Mg2Al4W in P-6m2, Mg migration by the interstitial mechanism, path: the easiest; ML-r2SCAN on a learned potential's paths; diffusion barrier 0.29 eV
K2UO4 in P4/mmm, K migration by the vacancy mechanism, charge: 1, path: the easiest; ML-HSE06 on a learned potential's paths; diffusion barrier 0.66 eV
tetragonal Zr-Pb compound Zr$_2$Pb in I4/mmm, #139, lead vacancy hopping, path: the easiest; ML-r2SCAN on a learned potential's paths; diffusion barrier 1.15 eV
cubic ZrSr$_2$SiO$_6$ in Fm-3m, #225, oxygen vacancy hopping, ion charge: -2, path: the easiest; ML-HSE06 on a learned potential's paths; diffusion barrier 0.66 eV